Machine-learning estimates, not calculations

According to surrogate r2SCAN+rVV10, a film of Al (001) on corundum-type Al2O3 (11−20) (remark: this method failed a lab check: a work of adhesion's change between two substrates) has a W_sep of 1.3 J/m². At the surrogate r2SCAN+rVV10 level, Au (110) (Fm-3m)/BiVO4 (010) (C2/c) (remark: this method failed a lab check: work of separation) shows a W_sep of 0.7 J/m². At the surrogate r2SCAN+rVV10 level, RbAlF4 (100) (P4/mbm)/MnPS3 (001) (C2/m) shows a W_sep of 0.2 J/m². According to surrogate r2SCAN+rVV10, AlB2 (0001) (P6/mmm)/ZrTe5 (010) (Cmcm) has a W_sep of 0.6 J/m². According to surrogate r2SCAN+rVV10, GaN (110) (F-43m)/BaHI (001) (P4/nmm) has a W_sep of 0.6 J/m². At the surrogate r2SCAN+rVV10 level, a film of K (110) on ZrSi2 (001) (remark: this method has passed no lab check, and failed one on pairs that react) shows a W_sep of 0.9 J/m². According to surrogate r2SCAN+rVV10, CdS (111)A (F-43m)/InSe (0001) (P6_3/mmc) has a W_sep of 0.3 J/m². According to surrogate r2SCAN+rVV10, K2Te (111) (Fm-3m)/PbBrF (001) (P4/nmm) has a W_sep of 0.2 J/m². At the surrogate r2SCAN+rVV10 level, R-3c Ni3C(01-12) on Pnma Ni2Si(101) shows a W_sep of 4 J/m². At the surrogate r2SCAN+rVV10 level, ZnIn2Se4 (001) (I-4)/NaCl (100) (Fm-3m) shows a W_sep of 0.5 J/m². According to surrogate r2SCAN+rVV10, PbSe (111) (Fm-3m)/CaZn2As2 (10-11) (P-3m1) has a W_sep of 0.4 J/m². According to surrogate r2SCAN+rVV10, CrB (021) (Cmcm)/KH (110) (Fm-3m) (remark: this method failed a lab check: work of separation) has a W_sep of 1.1 J/m². At the surrogate r2SCAN+rVV10 level, Nb3Sn (110) (Pm-3n)/NdZn (110) (Pm-3m) shows a W_sep of 3.1 J/m². According to surrogate r2SCAN+rVV10, TaTe4 (110) (P4/mcc)/NiAl (110) (Pm-3m) has a W_sep of 1 J/m². At the surrogate r2SCAN+rVV10 level, Ag2F (10-10) (P-3m1)/Ba2In2O5 (100) (Ima2) (remark: this method failed a lab check: work of separation) shows a W_sep of 1.9 J/m². At the surrogate r2SCAN+rVV10 level, Ni2Si (001) (Pnma)/Ir3Si (001) (I4/mcm) shows a W_sep of 4.8 J/m². According to surrogate r2SCAN+rVV10, CoPt (100) (P4/mmm)/Tb2O2Te (102) (I4/mmm) (remark: this method failed a lab check: work of separation) has a W_sep of 2.1 J/m². According to surrogate r2SCAN+rVV10, Cr3C2 (101) (Pnma)/CrO2 (110) (P4_2/mnm) has a W_sep of 3.4 J/m². According to surrogate r2SCAN+rVV10, LaMg2 (111) (Fd-3m)/NiMnSb (111) (F-43m) has a W_sep of 2.3 J/m². At the surrogate r2SCAN+rVV10 level, Cu (111) (Fm-3m)/ErMg (111) (Pm-3m) shows a W_sep of 2.7 J/m². According to surrogate r2SCAN+rVV10, Pd (110) (Fm-3m)/SrMg (100) (Pm-3m) has a W_sep of 3.8 J/m². According to surrogate r2SCAN+rVV10, Ti2AlC (0001) (P6_3/mmc)/TaBO4 (110) (I4_1/amd) (remark: this method failed a lab check: work of separation) has a W_sep of 3.6 J/m². At the surrogate r2SCAN+rVV10 level, a film of Ag (111) on WO2 (111) (remark: this method has passed no lab check, and failed one on pairs that react) shows a W_sep of 1.2 J/m². According to surrogate r2SCAN+rVV10, Cu3Al (100) (Pmmn)/LuIr2 (111) (Fd-3m) has a W_sep of 4 J/m².